Task: estimate the ML-r2SCAN+rVV10 result for SrZnMoO4 (C2/c).
Answer: phonon free energy at 600 K -69 meV atom⁻¹

Task: estimate the ML-r2SCAN result for BaGd2PtO5 (#14).
Answer: phonon free energy at 600 K -102 meV atom⁻¹

Q: What does ML-r2SCAN give for BaCu2Ge4BPd5 (#186)?
A: The phonon free energy at 600 K is -170 meV atom⁻¹.

Task: estimate the ML-r2SCAN result for ThHf2O6 (P-31m).
Answer: phonon free energy at 600 K -64 meV atom⁻¹

Task: estimate the ML-r2SCAN result for BaPdGe3 (#107).
Answer: phonon free energy at 600 K -196 meV atom⁻¹

Task: estimate the ML-r2SCAN result for InCr2V2Te8 (#44).
Answer: phonon free energy at 600 K -201 meV atom⁻¹

Q: What does ML-r2SCAN give for Ba6TiO8 (#225)?
A: The phonon free energy at 600 K is -133 meV atom⁻¹.

Task: estimate the ML-r2SCAN result for Ca2Sc3Sb3O14 (#2).
Answer: phonon free energy at 600 K -36 meV atom⁻¹

Task: estimate the ML-r2SCAN+U result for SnMoO3 (#11).
Answer: phonon free energy at 600 K -64 meV atom⁻¹

Task: estimate the ML-r2SCAN+U result for Ba16Y8MgFe7N48 (#150).
Answer: phonon free energy at 600 K -70 meV atom⁻¹

Task: estimate the ML-r2SCAN result for Sn6N (#166).
Answer: phonon free energy at 600 K -202 meV atom⁻¹

Q: What does ML-r2SCAN give for RbN3 (I4/mcm)?
A: The phonon free energy at 600 K is -78 meV atom⁻¹.

Q: What does ML-r2SCAN give for La2Ta2O7Cl2 (P42/m)?
A: The phonon free energy at 600 K is -77 meV atom⁻¹.

Task: estimate the ML-r2SCAN result for TiPdGe (F-43m).
Answer: phonon free energy at 600 K -132 meV atom⁻¹

Task: estimate the ML-r2SCAN+rVV10 result for TaMoPd2Pt2Se8 (#188).
Answer: phonon free energy at 600 K -171 meV atom⁻¹

Q: What does ML-r2SCAN give for CuAlVSe4 (#74)?
A: The phonon free energy at 600 K is -149 meV atom⁻¹.

Task: estimate the ML-r2SCAN+U result for Ba4Mn2SiPbO12 (#11).
Answer: phonon free energy at 600 K -73 meV atom⁻¹

Q: What does ML-r2SCAN give for Pd3Te (#131)?
A: The phonon free energy at 600 K is -225 meV atom⁻¹.

Task: estimate the ML-r2SCAN+U result for SrMgFe2Si2O8 (#81).
Answer: phonon free energy at 600 K -32 meV atom⁻¹

Task: estimate the ML-r2SCAN result for Nd2Cd6S9 (#162).
Answer: phonon free energy at 600 K -177 meV atom⁻¹

Q: What does ML-r2SCAN give for MgRuAsO6 (#102)?
A: The phonon free energy at 600 K is -8 meV atom⁻¹.

Task: estimate the ML-r2SCAN result for Y3Cu3Sn2 (#65).
Answer: phonon free energy at 600 K -197 meV atom⁻¹

Task: estimate the ML-r2SCAN result for ZnBeS2 (#33).
Answer: phonon free energy at 600 K -70 meV atom⁻¹

Q: What does ML-r2SCAN give for Hf2Ag3 (#63)?
A: The phonon free energy at 600 K is -213 meV atom⁻¹.

Task: estimate the ML-r2SCAN+rVV10 result for GeAsSb (#4).
Answer: phonon free energy at 600 K -183 meV atom⁻¹

Q: What does ML-r2SCAN give for Ag4(SO4)Se (#198)?
A: The phonon free energy at 600 K is -129 meV atom⁻¹.

Task: estimate the ML-r2SCAN+U result for NiPdCoF6 (#43).
Answer: phonon free energy at 600 K -92 meV atom⁻¹

Task: estimate the ML-r2SCAN result for AgAlTeSe (#24).
Answer: phonon free energy at 600 K -198 meV atom⁻¹

Task: estimate the ML-r2SCAN result for YCoGe (#62).
Answer: phonon free energy at 600 K -154 meV atom⁻¹

Task: estimate the ML-r2SCAN result for ScZnGe (P63/mmc).
Answer: phonon free energy at 600 K -149 meV atom⁻¹

Task: estimate the ML-r2SCAN result for Ca3CdO4 (#65).
Answer: phonon free energy at 600 K -74 meV atom⁻¹

Q: What does ML-r2SCAN give for CaGa2SnO6 (R-3)?
A: The phonon free energy at 600 K is -39 meV atom⁻¹.